Rough figures, taken from calculations and perturbed at random.

At the approximate r2SCAN (VASP, relaxed) level, the segregation energy ΔE_seg vs. bulk for B substituting for Si on the film side of the interface between Si and amorphous Ti0.33Si0.67 (sample 3, site 10, coordinated by 4 Ti and 4 Si) is about -1.46 eV.
Within approximate r2SCAN+rVV10 with HSE06 band edges, the conduction band offset of PtSTe with respect to ZrSSe for a vertical PtSTe/ZrSSe heterostructure of monolayers (remark: unreliable, as it has next to no gap) comes to 0.73 eV.
Evaluating the Schottky barrier height for electrons for AuCu on AlGaN2(10-10) (remark: this method failed its lab check) with approximate r2SCAN with HSE06 band edges gives about 2.0 eV.
Approximate r2SCAN | Li_i at the Si0.75Ge0.25/Si(001) heterointerface (sheet concentration of 1.69×10¹⁴ atoms/cm²) (remark: the alloy is an ordered stand-in) | E_seg (relative to bulk Si0.75Ge0.25) | about -0.07 eV
Applied to the tungsten-strontium pair (WHf–SrHf) in monoclinic HfO2, approximate r2SCAN gives the (−1/−2) defect level above the top of the valence band as 3.92 eV.
Applied to the silicon-aluminum pair (SiGa–AlGa) in InGaZnO4 (P2/m, monoclinic, ordered mixed crystal), approximate HSE06 gives the binding energy of the complex (Al_Ga^{×} + Si_Ga^{•} -> (Al_Ga–Si_Ga)^{•}, positive means attraction) as -0.06 eV.
If approximate r2SCAN is used for the Mn-for-Ga or Mn-for-In substitution at the heterointerface of In0.25Ga0.75N on (0001)-oriented GaN (sheet concentration of 2.85×10¹⁴ atoms/cm²) (remark: a nearly equal site gives another shift), the resulting E_seg (relative to bulk In0.25Ga0.75N) is 0.1 eV.
The predicted binding energy of the complex (neutral pair from neutral constituents, positive means attraction) for the oxygen-chlorine pair (OSe–ClSe) in 2H-WSe2, using approximate HSE06, is about -0.19 eV.
The value we adopt for the approximate HSE06 migration energy along [0 0 1] of Cu_i diffusion in rutile SnO2 (q = +2, unpaired electrons: 1) is about 0.29 eV.
